These calculated values have been blurred a little, so none is exact

4H-SiC, C_i interstitial
functional: approximate HSE06
transition level above valence band (+1/0): 0.92 eV

bixbyite In2O3, N_O-Zn_In pair
functional: approximate HSE06
ε(+2/+1) above the valence band maximum: 2.27 eV

rock-salt MgO, Li_Mg-Na_Mg complex
functional: approximate HSE06
transition level above valence band (0/-1): 0.23 eV

2H-MoS2 [P63/mmc], complex of a vacant Mo site and a H atom at an interstitial site
functional: approximate HSE06
transition level above valence band (-1/-2): 1.43 eV

quartz-type GeO2, V_O vacancy next to a H_i interstitial
functional: approximate HSE06
remark: v_O–H_i(+3) may not be converged
position of the +3/+1 level above the VBM: 1.89 eV

zinc-blende GaAs, Cu on Ga's site next to Se on As's site
functional: approximate HSE06
transition level above valence band (0/-1): 0.65 eV

wurtzite GaN [P63mc], single Cd atom replacing Ga paired with Al occupying one Ga site at nearest-neighbour distance
functional: approximate HSE06
transition level above valence band (0/-1): 0.11 eV

diamond cubic Si [Fd-3m], Au on Si's site next to P on Si's site
functional: approximate HSE06
remark: at or just beyond a band edge in HSE06
ε(-1/-2) − E_V: 1.26 eV

α-Al2O3, complex of fluorine on the oxygen site and an extra, interstitial oxygen atom
functional: approximate HSE06
remark: the host may rearrange around F_O–O_i(+1); F_O–O_i(-1) has rearranged away from the named sites
transition level above valence band (+1/-1): 3.12 eV

cubic BN, 1NN complex of the C_B substitutional defect with a vacancy on the N sublattice
functional: approximate HSE06
remark: C_B–v_N can rearrange into a lower defect
ε(+1/0) − E_V: 3.44 eV

monoclinic ZrO2, nearest-neighbour configuration of Sr at a site normally held by Zr and the O monovacancy
functional: approximate HSE06
remark: the host may rearrange around Sr_Zr–v_O(+2)
location of ε(+2/0) above the valence band edge: 1.35 eV